ML estimates for materials that may not exist.

When Al(100) (Fm-3m) on top of CaP(10-10) (P-62m) is calculated with ML-r2SCAN+rVV10 with HSE06 band edges (remark: this method failed a lab check), the ΦBn is 0.2 eV.